Estimates, from a fitted model

For each compound: ML-estimated fundamental gap [eV]; ML-estimated Debye temperature [K]; ML-estimated shear modulus [GPa]; ML-estimated bulk modulus [gigapascals]
BaAg$_2$SnSe$_{3.4}$Te$_{0.6}$: 1.33 158 14 32.6
C21.6O2.4H12: 1.99 299 5.7 12.5
RhBr$_3$: 1.50 164 13 23.5
TiDy$_4$Te$_4$O$_4$: 0.15 226 28 54
BaH$_3$Br$_5$: 6.27 143 6.7 15.0
Ti$_2$N$_2$O: 1.50 628 90 197
AsSbTeSe$_2$: 0.60 187 18 40.5
VTl$_2$RbS$_4$ (Ama2): 1.89 153 9 22.0